Task: estimate the ML-r2SCAN result for a dilute Be impurity in hafnium in P6_3/mmc, no. 194.
Answer: enthalpy of solution from the pure element 0.3 eV

Q: What does ML-r2SCAN give for a dilute Mn solute in Rh in Fm-3m?
A: The enthalpy of solution from the pure element is -0.8 eV.